Machine-learning estimates (not simulated directly)

With ML-r²SCAN, we obtain for Ag2BaO4Sr in I4/mmm an elastic shear modulus of 51 GPa.